Machine-learning estimates, not calculations

ZnS in F-43m, Li migration by the vacancy mechanism, zinc-blende, on Zn's site, paired with a vacancy of Zn, charge -3 by ML-estimated r²SCAN -> migration barrier 1.19 eV
cubic diamond (carbon), Co_{i}–Sn_{C} pair by estimated HSE -> pairing energy (neutral pair from neutral constituents, positive means attraction) 0.3 eV
α-quartz SiO2 in P3221, Li on Si's site next to interstitial vanadium (V, which isn't a vacancy) by estimated HSE (remark: shallow levels aren't counted) -> ε(1−/2−) − E_v 5.21 eV
gallium phosphide, Ge_{Ga}–C_{P} pair by ML-HSE -> pairing energy (C_{P}^1- + Ge_{Ga}^1+ → (C_{P}–Ge_{Ga})^0, positive means attraction) 0.56 eV
cuprite cuprous oxide in Pn-3m, no. 224, migration of the indium interstitial, charge state +3 by estimated HSE -> migration barrier 0.58 eV
zinc-blende AlAs in F-43m, Te on As's site next to interstitial Cu by ML-estimated HSE (remark: shallow levels aren't counted) -> ε(2+/0) − E_v 1.45 eV
corundum alumina in R-3c, no. 167, migration of the ruthenium interstitial, charge state +4 by surrogate r²SCAN -> migration barrier 4.62 eV
monoclinic gallium oxide, V_{Ga}–Mo_{Ga} pair by ML-estimated HSE -> pairing energy (Mo_{Ga}^1+ + V_{Ga}^3- → (Mo_{Ga}–V_{Ga})^2-, positive means attraction) 1.54 eV
m-zirconia, C_{i}–Cd_{Zr} pair by surrogate HSE -> pairing energy (Cd_{Zr}^2- + C_{i}^0 → (Cd_{Zr}–C_{i})^2-, positive means attraction) 0.71 eV
zinc-blende CdTe in F-43m, Li on Cd's site next to Re on Cd's site by ML-predicted HSE -> pairing energy (Li_{Cd}^1- + Re_{Cd}^1+ → (Li_{Cd}–Re_{Cd})^0, positive means attraction) 0.33 eV
IGZO in P2/m, no. 10, Zr_{Zn}–Zn_{Ga} pair, ordered arrangement of the alloy atoms by surrogate HSE -> pairing energy (E_F at the CBM, positive means attraction) 0.8 eV
3C-silicon carbide, Na_{i}–B_{Si} pair by ML-predicted HSE -> pairing energy (E_F at midgap, positive means attraction) 0.96 eV
diamond cubic Si in Fd-3m, Sc on Si's site next to a vacancy of Si by ML-predicted HSE -> pairing energy (neutral pair from neutral constituents, positive means attraction) 2.59 eV
magnesium oxide, Co_{i}–F_{O} pair by ML-estimated HSE (remark: shallow levels aren't counted) -> ε(3+/2+) − E_v 2.48 eV
ordered Hf0.5Zr0.5O2 in Pc, no. 7, La_{Hf}–Ga_{Hf} pair, ordered arrangement of the alloy atoms by ML-estimated HSE -> pairing energy (Ga_{Hf}^1- + La_{Hf}^1- → (Ga_{Hf}–La_{Hf})^2-, positive means attraction) 0.13 eV
cubic yttrium oxide, P_{O}–Ca_{Y} pair by ML-predicted HSE -> pairing energy (Ca_{Y}^1- + P_{O}^1+ → (Ca_{Y}–P_{O})^0, positive means attraction) 0.7 eV